Surrogate-model predictions (not first-principles results)

(110)-oriented Zn2MgS3 surface (Cmc2_1) by ML-r2SCAN+rVV10 => ionisation energy 6.66 eV
VSO4 (Cmcm) by ML-r2SCAN+U (remark: without LO-TO splitting) => highest-frequency Γ mode without LO–TO splitting 1176 cm⁻¹